Approximate values from a learned model for real and hypothetical materials.

At the ML-r2SCAN+U level, RuNbVO6 in P-31c shows a volume dependence of the magnetic moment, ∂ln m/∂ln V of 0.7. According to ML-r2SCAN meta-GGA, AlZn3Ni4Pt17W in I-42m has a volume dependence of the magnetic moment, ∂ln m/∂ln V of 1.4. According to ML-r2SCAN meta-GGA, TaCrGa in Imma has a volume dependence of the magnetic moment, ∂ln m/∂ln V of 2.3. According to ML-r2SCAN meta-GGA, Zr2Co3Pd2 in R3m has a volume dependence of the magnetic moment, ∂ln m/∂ln V of 1.4. At the ML-r2SCAN meta-GGA level, Ti8Al7Co8Si7 in P3m1 shows a volume dependence of the magnetic moment, ∂ln m/∂ln V of 5.3. According to ML-r2SCAN meta-GGA, Mn2Nb3GePb4O13 in Cm has a volume dependence of the magnetic moment, ∂ln m/∂ln V of 0.1. According to ML-r2SCAN meta-GGA, ZrCr3CuPd5 in Pmc21 has a volume dependence of the magnetic moment, ∂ln m/∂ln V of 0.7. According to ML-r2SCAN meta-GGA, Mg3Ni9Ru2O7 in Cm has a volume dependence of the magnetic moment, ∂ln m/∂ln V of 1.0. At the ML-r2SCAN+U level, Mn3CrGaFe3F24 in Pm shows a volume dependence of the magnetic moment, ∂ln m/∂ln V of 0.0. According to ML-r2SCAN meta-GGA, SrFeTeO5 in C2/c has a volume dependence of the magnetic moment, ∂ln m/∂ln V of 0.1. According to ML-r2SCAN meta-GGA, Co2MnIn in P4/mmm has a volume dependence of the magnetic moment, ∂ln m/∂ln V of 0.9. According to ML-r2SCAN meta-GGA, CsCr3S5 in C2/m has a volume dependence of the magnetic moment, ∂ln m/∂ln V of 0.3. According to ML-r2SCAN meta-GGA, LaCe4B4 in P42/nmc has a volume dependence of the magnetic moment, ∂ln m/∂ln V of 2.4. According to ML-r2SCAN+U, Sr2NiIrO6 in P-1 has a volume dependence of the magnetic moment, ∂ln m/∂ln V of 0.1. At the ML-r2SCAN+U+rVV10 level, NiSb2F8 in P-1 shows a volume dependence of the magnetic moment, ∂ln m/∂ln V of 0.0. At the ML-r2SCAN meta-GGA level, LaMnRhSi2 in I-4m2 shows a volume dependence of the magnetic moment, ∂ln m/∂ln V of 0.8. According to ML-r2SCAN meta-GGA, TaZn10Mo in C2/m has a volume dependence of the magnetic moment, ∂ln m/∂ln V of 4.6. According to ML-r2SCAN meta-GGA, Mg3Ni2In4 in C2/m has a volume dependence of the magnetic moment, ∂ln m/∂ln V of 3.8. At the ML-r2SCAN meta-GGA level, La2GdZn3 in P4/mmm shows a volume dependence of the magnetic moment, ∂ln m/∂ln V of 0.1. At the ML-r2SCAN meta-GGA level, Ni2TiOsO6 in Fmm2 shows a volume dependence of the magnetic moment, ∂ln m/∂ln V of 0.3. At the ML-r2SCAN meta-GGA level, CrRuRh6 in P4/mmm shows a volume dependence of the magnetic moment, ∂ln m/∂ln V of 1.7. According to ML-r2SCAN meta-GGA, La6AuV2 in P-62m has a volume dependence of the magnetic moment, ∂ln m/∂ln V of 1.4. At the ML-r2SCAN meta-GGA level, Co2AlGe in P4/mmm shows a volume dependence of the magnetic moment, ∂ln m/∂ln V of 1.2. According to ML-r2SCAN+rVV10, Cs2Bi2MnS5 in Pnma has a volume dependence of the magnetic moment, ∂ln m/∂ln V of 0.1.